Machine-learning estimates, not calculations

MgPd(100) grown on hexagonal MoS₂(0001) by estimated r2SCAN+rVV10 (remark: this method failed a lab check: work of separation) -> ideal work of separation 1.1 J m-2